Predictions of a model fitted to DFT for possibly hypothetical materials (not calculations).

crystal & space group & case & method & remark & result \\
\hline
monolayer Sb2Te3 on As(0001) & - & - & ML-r2SCAN+rVV10 with HSE06 band edges & this method failed a lab check & electron injection barrier -0.11 eV \\
Immm Sr2PdO3(001) on Pnma YCrO3(001), fit 2 & - & - & ML-r2SCAN+rVV10 with HSE06 band edges & - & valence-band edge of the film above that of the substrate 0.49 eV \\
Au$_{57}$Co$_{29}$Zr$_{14}$ metallic glass (at.%) & - & - & ML-r2SCAN & a learned potential made the glass; the modulus is about 15% above a fully relaxed glass's & Young's modulus of elasticity 88 GPa \\
a-Hf$_{53}$Sb$_{27}$Te$_{20}$ (at.%) & - & - & ML-r2SCAN+rVV10 & a learned potential made the glass & formation energy -0.46 eV per atom \\
Sc$_3$Ag$_4$Zn$_2$ & Cccm, orthorhombic & (011) surface plane & ML-r2SCAN+rVV10 & - & work function 3.73 eV \\
EuMgZnN$_2$ & P3m1, trigonal & (11$\bar{2}$0) surface plane & ML-r2SCAN & - & work function 2.74 eV \\
Ag2BrCl3 & C2/m & - & ML-PBEsol & - & ρ(300 K) 88 μΩ·cm \\
Cs$_2$LiIn$_2$F$_8$ & C2, monoclinic & - & ML-DD-r2SCANH with spin-orbit coupling & - & estimated energy gap 5.06 eV \\
β-Al0.5In0.25Ga1.25O3/β-Al0.5In0.5GaO3 on β-Al0.75In0.5Ga0.75O3(001) & - & - & an ML model of a dielectric-dependent hybrid+SOC & this method failed a lab check & conduction-band edge of the second layer above that of the first layer -0.16 eV \\
Fm$\bar{3}$m Pt(111) on top of F$\bar{4}$3m YNiSb(100) & - & - & ML-r2SCAN+rVV10 with HSE06 band edges & this method failed a lab check & electron injection barrier 0.26 eV \\
bilayer ZnSO$_3$(H$_2$O) & - & - & ML-r2SCAN+rVV10 & this method failed a lab check & interfacial work of separation 0.365 J m-2 \\
bilayer YTe3 & - & - & ML-r2SCAN+rVV10 & this method failed a lab check & interfacial work of separation 0.380 J m-2 \\
a-(SiO$_2$)$_{0.576}$(GeO$_2$)$_{0.377}$(Y$_2$O$_3$)$_{0.047}$ & - & - & ML-r2SCAN with HSE06's shift & a learned potential made the glass; this method failed a lab check & estimated Tauc gap 5.64 eV \\
KTmZnSe$_3$ & Cmcm, orthorhombic & - & ML-r2SCAN+rVV10 & - & hole mass 0.63 m_0 \\
Th$_2$WGe & P2$_1$/m, monoclinic & (20$\bar{1}$) surface plane & ML-r2SCAN+rVV10 & - & specific surface energy 1.41 J m-2 \\
LaCuSi & I4$_1$md, tetragonal & Cu_Si + Si_Cu antisite pair, charge: 0 & ML-r2SCAN & - & ΔE for site exchange of a nearby atom pair 0.46 eV \\
RaAg$_2$SiS$_4$ & I222, orthorhombic & (010) surface plane & ML-RPBE & - & energy of hydrogen adsorption with the revised Perdew–Burke–Ernzerhof (RPBE) functional 1.28 eV \\
Co$_2$MnAl & P4/mmm, tetragonal & - & ML-r2SCAN & - & free-carrier plasma frequency 3.24 eV \\
Sc4Al3Zn7In3O22 & Cmcm & - & ML-HSE06 & - & estimated energy gap 3.90 eV \\
CdIn$_2$GeAs$_4$ & I$\bar{4}$2m, tetragonal & Al replacing Ge ($\mathrm{Al_{Ge}}$) & ML-r2SCAN+rVV10 with HSE06 band edges & further charges may be stable & (0/-) level relative to the valence band maximum 0.01 eV \\
Fm$\bar{3}$m NbN(100) on top of P$\bar{6}$2m CaAgAs(10$\bar{1}$0) & - & - & ML-r2SCAN+rVV10 with HSE06 band edges & this method failed a lab check & electron injection barrier 0.11 eV \\
Rb$_2$AgAs & Cmcm, orthorhombic & neutral Ag monovacancy ($\mathrm{V_{Ag}}$), under silver-rich conditions & ML-r2SCAN & - & E$_{form}$ 1.29 eV \\
Ba4CrAu & C2/c & - & ML-r2SCAN+rVV10 & - & ΔE$_f$ -0.11 eV per atom \\
YMo$_4$N$_5$ & Pmc2$_1$, orthorhombic & - & ML-HSE06 & - & estimated energy gap 0.00 eV \\
Mo$_2$Zr$_2$SbAsOF$_2$ & I4mm, tetragonal & - & ML-r2SCAN & - & B$_0$ 130 GPa \\
half-Heusler LiAlSi & - & (100) surface plane, from the bulk band edges & ML-HSE06 & - & ionization energy 4.09 eV \\
SrBa$_{14}$NiO$_{16}$ & Pmmm, orthorhombic & - & ML-r2SCAN+U & - & hole mass 2.35 m_0 \\
MgCo2ZnIn4 & Pnnm & - & ML-r2SCAN & - & free-carrier plasma frequency 2.55 eV \\
Pt$_2$Mg & Pnma, orthorhombic & (100) surface plane & ML-r2SCAN & - & specific surface energy 1.67 J m-2 \\
TiFeSnIn & F$\bar{4}$3m, cubic & - & ML-r2SCAN & - & B$_0$ 97 GPa \\
VGe$_2$ on 3C-SiC(100) & - & - & ML-r2SCAN with HSE06 band edges & this method failed a lab check & electron injection barrier 0.43 eV \\
K$_2$LaBiTe$_4$ & P2/m, monoclinic & (10$\bar{1}$) surface plane, from the bulk band edges & ML-r2SCAN+rVV10 & - & ionization energy 4.84 eV \\